About these data: all values are estimated by a machine-learned model of the named method and are neither calculated nor measured. Some random noise has been added.

For the segregation energy for Be occupying one Si site at the interface between zirconium digermanide and silicon(001) (remark: an idealized interface), the ML-predicted r²SCAN value is -1.3 eV.
Question: For Mg at a site normally held by Ge placed at the platinum (fcc)-on-germanium(110) interface (remark: an idealized interface), what is the interfacial segregation energy in ML-predicted r²SCAN? Answer: about -2.3 eV.
At the ML-predicted r²SCAN level, the interface segregation energy (lowest-energy interface site minus semiconductor bulk site) for a substitutional Be atom at the silicon(001) face beneath a layer of Ni<sub>3</sub>Sb (remark: an idealized interface) is -1.67 eV.
The predicted interface segregation energy (lowest-energy interface site minus semiconductor bulk site) for the TaSn<sub>2</sub> (relaxed from COD 1527604)/silicon(001) heterointerface hosting substitutional P on the Si site (remark: an idealized interface), using ML-predicted r²SCAN, is -1.3 eV.
The segregation energy per atom (most stable interface position minus a position inside the semiconductor) that ML-predicted r²SCAN assigns to an interstitial Zr atom placed at the zirconium disilicide-on-germanium(001) interface (remark: an idealized interface) is about -2.39 eV.
The ML-predicted r²SCAN data give the bulk-to-interface transfer energy (dopant energy at the best interface site minus that in the semiconductor) for the HfRu (relaxed from COD 1538250)/silicon(001) heterointerface hosting the Bi_Si substitutional defect (remark: an idealized interface) as -0.8 eV.
With ML-predicted r²SCAN, the bulk-to-interface segregation energy for a single Zn atom replacing Si at the plane of contact between lithium and silicon(111) (remark: an idealized interface) is -1.78 eV.
